Rough figures, taken from calculations and perturbed at random

approximate HSE06 run on InGaZnO4 in P2/m, Ga on Zn's site next to interstitial H, an ordered alloy finished: binding energy (positive if they attract) (between neutral defects) = -0.45 eV
approximate HSE06 run on wurtzite GaN, Ca_Ga-Zn_Ga complex finished: binding energy (positive if they attract) (between neutral defects) = 0.25 eV
approximate HSE06 run on HfO2 (hafnium oxide) in Pca21, Sr_Hf-Ta_Hf complex (remark: the host may rearrange around Sr_Hf–Ta_Hf(+1)) finished: binding energy (positive if they attract) (Sr_Hf(0) + Ta_Hf(+1) → Sr_Hf–Ta_Hf(+1)) = -0.25 eV
approximate HSE06 run on HfZrO4 in Pc, C on O's site next to C on O's site, an ordered alloy (remark: a level of C_O–C_O may be missing) finished: binding energy (positive if they attract) (C_O(0) + C_O(+2) → C_O–C_O(+2)) = 5.57 eV
approximate HSE06 run on w-AlN, C_N-Ca_Al complex finished: binding energy (positive if they attract) (C_N(0) + Ca_Al(0) → C_N–Ca_Al(0)) = 1.49 eV
approximate HSE06 run on β-Si3N4 in P63/m, O_N-H_i complex (remark: the host may rearrange around O_N–H_i(0); the host may rearrange around O_N(0)) finished: binding energy (positive if they attract) (between neutral defects) = 3.79 eV
approximate HSE06 run on diamond cubic Si in Fd-3m, Sb_Si-Te_Si complex finished: binding energy (positive if they attract) (Fermi level at the valence band's top) = -0.81 eV
approximate HSE06 run on wurtzite ZnO, In_Zn-H_i complex finished: binding energy (positive if they attract) (In_Zn(+1) + H_i(+1) → In_Zn–H_i(+2)) = -0.65 eV